* Zr3NiIr2Zn2Al (Amm2): ML-DFT (r2SCAN) formation enthalpy -0.7 eV per atom
* V2TaAl2(111) surface (P4/mbm, tetragonal): ML-DFT (r2SCAN) workfunction 4.4 eV
* LiInMo5N8 (P-3, trigonal): ML-DFT (r2SCAN) ρ(300 K) 90 μΩ cm
* HgCrBr3 (R-3, rhombohedral): ML-r2SCAN+U+rVV10 formation enthalpy -0.7 eV per atom
* Sr(001) on SrO(001) (rock salt structure): ML-r2SCAN+rVV10 with HSE06 band edges n-type Schottky barrier 0.7 eV
* RbAgThCl6 (P-31c, trigonal): ML-hybrid DFT (HSE06) estimated band gap E_g 5.2 eV
* Hf8SbTe7Se32 (P4/mmm, tetragonal): ML-DFT (PBEsol) bulk modulus B_0 33 GPa
* Ru(0001) on CaO(001) (rock salt structure): ML-r2SCAN+rVV10 (remark: this method failed a lab check) ideal work of separation 1.0 J/m^2
* Zn2TeS (I-42d, tetragonal), temperature: 300: ML-DFT (r2SCAN) average LTC at 300 K excluding isotope scattering, from r2SCAN Boltzmann transport calculations 14 W/m-K
* Nb4NCu2 (P-62m): ML-DFT (r2SCAN) plasma frequency 3.1 eV
* cubic ZnAl2O4(110) deposited on sulvanite-type Cu3TaTe4(100): ML-r2SCAN+rVV10 (remark: this method failed a lab check) ideal work of separation 0.7 J/m^2
* KCaSrYTi4O12 (Imm2): ML-hybrid DFT (HSE06) estimated band gap E_g 3.7 eV
* a-Ta2O5-B2O3-TiO2-Nb2O5 (27.6 mol% TiO2, 20.7 mol% B2O3 and 6 mol% Nb2O5, balance Ta2O5): ML-r2SCAN+rVV10 (remark: a learned potential made the glass) formation energy E_f -2.9 eV per atom
* amorphous Co32B36Ni28Ta4: ML-DFT (r2SCAN) (remark: a learned potential made the glass) density ρ 8.5 g/cm3
* Ta3WNi2(100) surface (Fmm2, orthorhombic): ML-DFT (r2SCAN) specific surface energy 3.0 J/m^2
* AgCdAlTe3 (C2221, orthorhombic), carriers: holes: ML-HSE06 with spin-orbit coupling where it matters, averaged at 300 K, over all directions average hole effective mass (HSE06) 0.6 m_e
* InGeSe3 (P-31m, trigonal), Ni interstitial: an ML model of the study of a defect (r2SCAN+rVV10, against HSE06's band edges) (remark: further charges may be stable) defect formation energy at mid-gap under the most favorable growth conditions 0.5 eV
* Mg10Sn3 (P63/m), (11-20) surface: ML-RPBE RPBE-calculated chlorine adsorption energy ΔE_Cl* -2.1 eV
* a-Al38S28Te25Cu9: ML-DFT (r2SCAN) (remark: a learned potential made the glass) static k value 12
* bilayer Bi2Se2O: ML-r2SCAN+rVV10 (remark: this method failed a lab check) W_sep 0.32 J/m^2
* ZnCuBe2S4 (Pc, monoclinic): ML-r2SCAN+rVV10 formation enthalpy -0.9 eV per atom
* a-Zr0.64Sr0.36O0.69N0.63: ML-r2SCAN with HSE06's shift (remark: a learned potential made the glass; this method failed a lab check) estimated Tauc gap 3.1 eV
* KCuFe2S4 (Cc), S on Cu's site, in the growth that favours it most: ML-r2SCAN with HSE06 band edges (remark: further charges may be stable) E_form (E_F at midgap) 1.3 eV
* Ge0.25Si0.75/Ge0.03125Si0.96875 interface, coherently strained to (001)-oriented Si0.75Ge0.25: ML-HSE06 + spin-orbit coupling (remark: this method failed a lab check) band offset VBM(Si0.75Ge0.25) − VBM(Si0.96875Ge0.03125) 0.1 eV
* SrHf0.75Ti0.25O3/KNbO3 on SrGeO3(001): an ML model of a dielectric-dependent hybrid + spin-orbit coupling (remark: this method failed a lab check) band offset CBM(KNbO3) − CBM(SrHf0.75Ti0.25O3) -1.8 eV
* Pb(111)–MoSSe monolayer (S side down) interface: ML-r2SCAN+rVV10 unrelaxed separation energy per unit area 0.5 J/m^2
* KAgUTe3 (Cmcm, orthorhombic): ML-r2SCAN+rVV10 shear modulus μ 14 GPa
* HfTi2W2AlN4 (P63/mmc), (10-16) surface: ML-DFT (r2SCAN) workfunction 3.8 eV
* Rb5Zr2O2F12 (I-4, tetragonal): ML-DFT (r2SCAN) estimated band gap E_g 1.7 eV
* In0.125Al0.875As0.5P0.5/In0.1875Al0.8125As0.5Sb0.5 interface, coherently strained to (001)-oriented GaAs: ML-HSE06 + spin-orbit coupling (remark: this method failed a lab check) band offset VBM(In0.125Al0.875As0.5P0.5) − VBM(In0.1875Al0.8125As0.5Sb0.5) -1.1 eV
* K2SiO2Te (Cc, monoclinic): ML-hybrid DFT (HSE06) estimated band gap E_g 3.5 eV
* Li4Ca2MgSn2N6 (C2/m, monoclinic): ML-DFT (r2SCAN) optical permittivity ε_opt 5.5